Surrogate-model predictions

Task: estimate the estimated HSE06 hybrid DFT result for a complex of Si-site Ge and Si-site Nb (Ge(Si)–Nb(Si)) in low quartz (SiO₂).
Answer: binding energy (positive if they attract) (Ge_Si(0) + Nb_Si(+1) → Ge_Si–Nb_Si(+1)) 0 eV

Q: What does ML-HSE06 hybrid DFT give for a complex of C-site Ag and Si-site F (Ag(C)–F(Si)) in beta-SiC?
A: The binding energy (positive if they attract) (Ag_C(+1) + F_Si(+1) → Ag_C–F_Si(+2)) is 3.65 eV.

Q: What does ML-HSE06 hybrid DFT give for N migration by the vacancy mechanism in HfO2 (Pca21) (polar orthorhombic, on O's site, paired with a vacancy of O, charge +1)?
A: The migration barrier is 1.35 eV.